Surrogate-model predictions

Cr(110) grown on rhombohedral CuAlO2(01-12) by ML-r²SCAN+rVV10 (remark: this method failed a lab check: work of separation) => work of separation 1.89 J/m²
interface between Sr(001) and Ta-ended TaN(0001) (tungsten carbide type) by ML-r²SCAN+rVV10 (remark: this method has passed no lab check, and failed one on pairs that react) => work of separation 2.14 J/m²